Machine-learning estimates, not calculations

1. monoclinic HfO2 (space group P21/c), C on Hf's site next to interstitial F: estimated HSE06 binding energy (attraction positive) for C_Hf(+1) + F_i(+1) → C_Hf–F_i(+2) 1.1 eV
2. crystalline InGaZnO4, with Ga and Zn ordered in rows, empty In lattice site as a nearest neighbour of the Zr_Ga substitutional defect: ML-predicted HSE06 binding energy (positive if they attract) (Zr_Ga(+1) + v_In(-3) → Zr_Ga–v_In(-2)) 1.13 eV
3. monoclinic ZrO2, nearest-neighbor pair of a vacant zirconium site and carbon substituting for oxygen: surrogate HSE06 complex binding energy, C_O(+2) + v_Zr(-4) → C_O–v_Zr(-2) 3.85 eV
4. tetragonal SrTiO3, nearest-neighbour configuration of a vacant Ti site and the Sn_Ti substitutional defect: ML-HSE06 binding energy, neutral complex from neutral partners 0.02 eV
5. zinc-blende GaAs (space group F-43m), complex of substitutional Hf on the Ga sublattice and a Si atom occupying a Ga site: surrogate HSE06 energy gain upon Hf_Ga(+1) + Si_Ga(+1) + 2 e⁻ → Hf_Ga–Si_Ga(0) -0.22 eV
6. bulk 2H-WSe2, Be_W-Si_W pair: ML-predicted HSE06 reaction energy gain for Be_W(0) + Si_W(0) → Be_W–Si_W(0) 0.62 eV
7. β-Ga2O3, Cl occupying one O site directly beside Mo on the Ga sublattice: ML-predicted HSE06 binding energy (Fermi level at the conduction band's bottom) 0.02 eV
8. α-quartz SiO2, complex of gallium in place of one oxygen atom and substitutional nitrogen on the oxygen sublattice: estimated HSE06 complex binding energy, Ga_O(0) + N_O(-1) → Ga_O–N_O(-1) 1.02 eV
9. Hf0.5Zr0.5O2 in hafnia's polar orthorhombic form, with Hf and Zr in alternate (001) planes, K interstitial beside Se in place of one O atom: ML-HSE06 binding energy for all-neutral constituents 0.29 eV
10. α-Al2O3, first-neighbour pair formed by Li at a site normally held by Al and the Zr_Al substitutional defect: surrogate HSE06 stabilization energy of the pair in Li_Al(-2) + Zr_Al(+1) → Li_Al–Zr_Al(-1) 1.32 eV
11. silicon, C at a Si site next to an extra, interstitial Co atom: ML-estimated HSE06 equilibrium binding energy at the valence band's top -0.11 eV
12. rock-salt MgO, nearest-neighbour pair of a single Y atom replacing Mg and the V_Mg defect: ML-estimated HSE06 binding energy (positive if they attract) (Y_Mg(+1) + v_Mg(0) → Y_Mg–v_Mg(+1)) 0.46 eV